ML estimates (not simulated directly).

crystal & symmetry & method & result \\
\hline
MnGe15 & P3m1 & ML-r²SCAN & plasma frequency 1.41 eV \\
Rh2MgSm2 & Immm & ML-r²SCAN & plasma frequency 3.90 eV \\
Ba4AsP2 & I-42d & ML-r²SCAN+rVV10 & plasma frequency 1.52 eV \\
In3ZnBa & P4/mmm & ML-r²SCAN & plasma frequency 4.91 eV \\
TiSiGa2 & P4/mmm & ML-r²SCAN & plasma frequency 6.43 eV \\
In6Si2Bi & C2/c & ML-r²SCAN & plasma frequency 4.46 eV \\
Ba2O & P-3m1 & ML-r²SCAN+rVV10 & plasma frequency 2.14 eV \\
Pd3S2 & R32 & ML-r²SCAN & plasma energy ħω_p (r2SCAN) 3.27 eV \\